Estimated by a model fitted to DFT

1. monoclinic HfO2 in P21/c, single Zr atom replacing Hf and one H atom in an interstitial position side by side: ML-estimated HSE06 (remark: shallow levels aren't counted) transition level above valence band (+1/-1) 4 eV
2. wurtzite GaN in P63mc, H interstitial as a nearest neighbour of one Y atom in place of a host Ga atom: ML-HSE06 (remark: shallow levels aren't counted) +1/-1 charge-state transition energy above the VBM 2.83 eV
3. 4H-SiC in P63mc, Ga-on-Si substitution with As on the C sublattice as its nearest neighbour: ML-predicted HSE06 binding energy evaluated at mid-gap 0.56 eV
4. theta-Al2O3, B_Al-Si_Al pair: ML-predicted HSE06 (remark: shallow levels aren't counted) location of ε(+2/+1) above the valence band edge 0.11 eV
5. rutile SnO2, single Cl atom replacing O as a nearest neighbour of O at a site normally held by Sn: ML-estimated HSE06 (remark: shallow levels aren't counted) transition level for 0/-1 relative to the VBM 2.2 eV
6. c-Si, nearest-neighbor pair of a Mn atom at an interstitial site and Bi replacing a Si atom: ML-predicted HSE06 equilibrium binding energy at the conduction band's bottom 0.44 eV
7. β-Ga2O3, complex of one Na atom in place of a host Ga atom and Ca substituting for Ga at nearest-neighbour separation: ML-HSE06 (remark: shallow levels aren't counted) -1/-2 level relative to the VBM 1.83 eV
8. α-quartz SiO2 in P3221, F_O-Nb_Si complex: ML-predicted HSE06 (remark: shallow levels aren't counted) +1/0 charge-state transition energy above the VBM 4.1 eV
9. bixbyite In2O3, extra, interstitial Li atom beside a Co interstitial: ML-estimated HSE06 binding energy at E_F = the conduction band's bottom -0.25 eV
10. cubic BN, Li on the B site beside Ga on the N site: ML-estimated HSE06 (remark: shallow levels aren't counted) energy of the +4/+2 transition below the conduction band bottom 5.5 eV
11. zinc-blende GaAs, single Mn interstitial adjacent to one Li atom in an interstitial position: estimated HSE06 neutral complex dissociation energy 0.22 eV